Rough figures, taken from calculations and perturbed at random.

Approximate r²SCAN puts the lowest energy found relative to the nearest-neighbour configuration for defects 4.68 Å apart in charge state +2 for the Ga_{Zn}–Ga_{Zn} pair in indium gallium zinc oxide (P2/m, monoclinic, alloy in an ordered configuration) at about 0.18 eV.
The approximate r²SCAN value of the lowest energy found relative to the nearest-neighbour configuration for defects 4.52 Å apart in charge state 0 for the N_{Si}–In_{Si} pair in elemental silicon is about 1.61 eV.
The predicted lowest energy found relative to the nearest-neighbour configuration for defects 3.87 Å apart in charge state -2 for the Vac_{Ti}–Vac_{O} pair in anatase (titanium(IV) oxide), using approximate r²SCAN, is about 1.13 eV.
Within the approximate r²SCAN approximation, the lowest energy found relative to the nearest-neighbour configuration for defects 4.57 Å apart in charge state +2 for F on O's site next to Ga on Zn's site in wurtzite ZnO (P63mc) takes the value -0.6 eV.
In the case of the Nb_{Hf}–C_{O} pair in monoclinic hafnium dioxide (P2₁/c, monoclinic), the lowest energy found relative to the nearest-neighbour configuration for defects 4.45 Å apart in charge state -1 from approximate r²SCAN is about 1.09 eV.
We consider the Vac_{Si}–Sn_{Si} pair in elemental silicon, for which the approximate r²SCAN lowest energy found relative to the nearest-neighbour configuration for defects 4.52 Å apart in charge state 0 is about 1.3 eV.
The lowest energy found relative to the nearest-neighbour configuration for defects 4.93 Å apart in charge state +2 obtained with approximate r²SCAN for F on O's site next to F on O's site in ZrSiO4 (I41/amd) is about -0.07 eV.
The approximate r²SCAN lowest energy found relative to the nearest-neighbour configuration for defects 3.61 Å apart in charge state 0 for F on O's site next to Ga on Sn's site in rutile SnO2 (P42/mnm) is 0.50 eV.
The approximate r²SCAN data give the lowest energy found relative to the nearest-neighbour configuration for defects 4.08 Å apart in charge state 0 for the F_{O}–Al_{Ti} pair in rutile titanium(IV) oxide (P4₂/mnm, tetragonal) (remark: sensitive to the host's soft mode) as 0.2 eV.
In the case of the Sn_{Ga}–Si_{As} pair in gallium monoarsenide, the lowest energy found relative to the nearest-neighbour configuration for defects 4.7 Å apart in charge state 0 from approximate r²SCAN is about 0.41 eV.
In the case of the F_{O}–Ag_{Zn} pair in zinc monoxide, the lowest energy found relative to the nearest-neighbour configuration for defects 4.57 Å apart in charge state 0 from approximate r²SCAN is about 0.63 eV.
Estimated lowest energy found relative to the nearest-neighbour configuration for defects 2.95 Å apart in charge state -2 for the Si_{C}–Mg_{C} pair in carbon (Fd-3m, cubic) (approximate r²SCAN): -1.82 eV.
Q: What is the approximate r²SCAN lowest energy found relative to the nearest-neighbour configuration for defects 5.08 Å apart in charge state -1 for Nb on Mo's site next to Se on S's site in 2H-MoS2 (P63/mmc)? A: about 0.1 eV.
According to approximate r²SCAN, the lowest energy found relative to the nearest-neighbour configuration for defects 4.76 Å apart in charge state -3 for Ga on Sn's site next to Zn on Sn's site in rutile SnO2 (P42/mnm) equals about -0.23 eV.
If you need the lowest energy found relative to the nearest-neighbour configuration for defects 4.21 Å apart in charge state -1 for the F_{O}–C_{O} pair in ferroelectric orthorhombic hafnium dioxide, approximate r²SCAN gives about -0.10 eV.
With exchange and correlation described by approximate r²SCAN, the lowest energy found relative to the nearest-neighbour configuration for defects 5.37 Å apart in charge state +2 for the Si_{Al}–Si_{Al} pair in rhombohedral lanthanum aluminum oxide (R-3c, rhombohedral) is about -0.4 eV.
The predicted lowest energy found relative to the nearest-neighbour configuration for defects 3.96 Å apart in charge state +3 for the Vac_{O}–F_{O} pair in rutile titanium(IV) oxide (remark: sensitive to the host's soft mode; F_O–v_O(+3) may not be converged), using approximate r²SCAN, is 0.87 eV.
Result for the F_{S}–C_{S} pair in 2H-molybdenum(IV) sulfide (P6₃/mmc, hexagonal), approximate r²SCAN level, lowest energy found relative to the nearest-neighbour configuration for defects 4.77 Å apart in charge state -1: 1.2 eV.
